Compound & Space group & Theory & Result \\
\hline
As4 Co1 Hf3 Sn8 Te6 & C2/m, No. 12 & ML-r²SCAN, quasi-harmonic to first order & r²SCAN orientation-averaged coefficient of linear thermal expansion at 300 K 14.0 ppm/K \\
YGaCu4B2Mo7 & F-43m & ML-r²SCAN, quasi-harmonic to first order & r²SCAN orientation-averaged coefficient of linear thermal expansion at 300 K 7.9 ppm/K \\
Bi2 Mg2 Sr1 & P-3m1, No. 164 & ML-r²SCAN+rVV10, quasi-harmonic to first order & r²SCAN orientation-averaged coefficient of linear thermal expansion at 300 K 13.4 ppm/K \\
B6 Mo5 & Cmmm, No. 65 & ML-r²SCAN & orientation-averaged linear expansion coefficient α(300 K) 6.0 ppm/K \\
Hg1 Te4 Zn3 & P-43m, No. 215 & ML-r²SCAN+rVV10 & orientation-averaged linear expansion coefficient α(300 K) 7.8 ppm/K \\
Ag1 Ca23 Hf4 O32 & P2/m, No. 10 & ML-r²SCAN, quasi-harmonic to first order & r²SCAN orientation-averaged coefficient of linear thermal expansion at 300 K 10.7 ppm/K \\
Mo1 O1 Se1 & R-3, No. 148 & ML-r²SCAN+rVV10 & orientation-averaged linear expansion coefficient α(300 K) 7.3 ppm/K \\
zirconyl oxalate & R-3m, No. 166 & ML-r²SCAN & orientation-averaged linear expansion coefficient α(300 K) 5.4 ppm/K \\